Rough figures, taken from calculations and perturbed at random

{"compound": "TiO2", "system": "As(i) carrying total charge +5, rutile", "method": "approximate HSE06", "remark": "The test that the top is a first-order saddle didn't settle", "migration barrier (along [0 0 1]) [eV]": 0.43}
{"compound": "theta-Al2O3", "system": "F substituting for O paired with an O vacancy", "method": "approximate HSE06", "pair binding energy at total charge +1 [eV]": 0.53}
{"compound": "LaAlO3", "space_group": "R-3c", "system": "diffusing Ge interstitials, q = 0, rhombohedral", "method": "approximate r2SCAN", "remark": "r2SCAN's barrier changed by -0.39 eV from the smaller supercell to the larger, so it may not be converged in the cell's size", "migration barrier (in all three dimensions) [eV]": 2.03}
{"compound": "quartz-type GeO2", "system": "interstitial Cl atom [-1]", "method": "approximate r2SCAN", "long-range migration barrier (along [0 0 1]) [eV]": 0.16}
{"compound": "silicon", "system": "Au_Si-Mn_i complex", "method": "approximate HSE06", "remark": "Au_Si–Mn_i(+2) may not be converged; at or just beyond a band edge in HSE06", "+2/+1 level below the conduction band minimum [eV]": 0.87}
{"compound": "wurtzite AlN", "system": "nearest-neighbour pair of Sc at a site normally held by Al and one Li atom in place of a host Al atom", "method": "approximate HSE06", "binding energy associated with Li_Al(-1) + Sc_Al(0) → Li_Al–Sc_Al(-1) [eV]": 0.46}
{"compound": "ferroelectric orthorhombic HfO2", "system": "substitutional Si on the Hf site and the Sc-on-Hf substitution on neighbouring sites", "method": "approximate HSE06", "association energy for Sc_Hf(-1) + Si_Hf(-2) → Sc_Hf–Si_Hf(-3) [eV]": -0.3}
{"compound": "wurtzite GaN", "system": "one F atom in place of a host N atom with a single Ga vacancy as its nearest neighbour", "method": "approximate HSE06", "E_B (neutral) [eV]": 5.35}